Approximate values from a learned model for known or invented materials (not simulated directly).

[ML-DFT-HSE06] GeP23O48 [C2]: predicted band gap = 2.59 eV
[ML-DFT-HSE06] CaMnCoGe2 [I-4m2]: predicted band gap = 0.00 eV
[ML-DFT-HSE06] magnesium gallium sulfide (MgGa2S4) [I-4]: predicted band gap = 3.95 eV
[an ML model of an optimally tuned hybrid] SrNdAlO4 [I4mm] (remark: 4f levels left out): predicted band gap = 5.63 eV
[ML-G0W0 with spin-orbit coupling] ordered Mg1.5Hg0.5ZnAs2 [P-1]: predicted band gap = 0.90 eV
[ML-DFT-HSE06] YSrAsO [P6_3mc]: predicted band gap = 1.58 eV
[ML-DFT-HSE06] AlGa2Ge6PS12 [P-1]: predicted band gap = 2.12 eV
[ML-DFT-HSE06] HfMg2Si3Se10 [P-1]: predicted band gap = 2.30 eV
[ML-DFT-HSE06] Ga2B2C3 [R-3m]: predicted band gap = 0.83 eV
[ML-DFT-HSE06] C24H26N8 [Fm-3m]: predicted band gap = 2.83 eV
[ML-DD-r2SCANH with spin-orbit coupling] In2Ba3Ge2Se8 [Aea2]: predicted band gap = 2.48 eV
[ML-DFT-HSE06] KAlSe2 [Fdd2]: predicted band gap = 3.76 eV
[ML-DFT-HSE06] Cs2MgAuAl [Cmcm]: predicted band gap = 0.05 eV
[ML-DFT-HSE06] Rb2MnV2FeSe6 [P3m1]: predicted band gap = 1.16 eV
[ML-DFT-HSE06] NaTiZr2O6 [P-1]: predicted band gap = 2.49 eV
[an ML model of an optimally tuned hybrid with spin-orbit coupling] Ag3TcO4Te [P2_13]: predicted band gap = 2.08 eV